Approximate values: calculated results with some random noise added.

As for Ca on Ga's site next to a vacancy of N in wurtzite GaN (P63mc), the E$_b$ (positive = bound) for neutral pair from neutral constituents with approximate HSE comes out at about 4.3 eV.
Applied to B at the Be position neighboring a Be-site vacancy in alpha-BeO, approximate HSE gives the E$_b$ (positive = bound) for neutral pair from neutral constituents as 7.39 eV.
In the approximate HSE description of Ga on Al's site next to Ti on Al's site in wurtzite AlN (P63mc), the E$_b$ (positive = bound) for neutral pair from neutral constituents is -0.2 eV.
For substitutional Te neighboring a Si self-interstitial in Si (remark: the host may rearrange around Te_Si–Si_i(0)), the approximate HSE E$_b$ (positive = bound) for neutral pair from neutral constituents is about 2.54 eV.
The E$_b$ (positive = bound) for neutral pair from neutral constituents obtained with approximate HSE for Sn at the Si position neighboring a Si-site vacancy in low quartz (SiO$_2$) (remark: Sn_Si–v_Si(0) may not be converged; Sn_Si–v_Si can rearrange into a lower defect) is about 1.41 eV.
Modelling Se on As's site next to interstitial H in zinc-blende GaAs (F-43m) with approximate HSE, one finds that the E$_b$ (positive = bound) for neutral pair from neutral constituents is 1.59 eV.
Result for Ba on Hf's site next to Sc on Hf's site in monoclinic HfO2 (P21/c) (remark: the host may rearrange around Ba_Hf–Sc_Hf(0); the host may rearrange around Ba_Hf(0)), approximate HSE level, E$_b$ (positive = bound) for neutral pair from neutral constituents: about 0.60 eV.
For Ga on Al's site next to Y on Al's site in alpha-Al2O3 (R-3c), the approximate HSE E$_b$ (positive = bound) for neutral pair from neutral constituents is about 0.0 eV.
The E$_b$ (positive = bound) for neutral pair from neutral constituents for Si at the Hf position neighboring Si at the Hf position in monoclinic HfO$_2$, according to approximate HSE, is 1.00 eV.
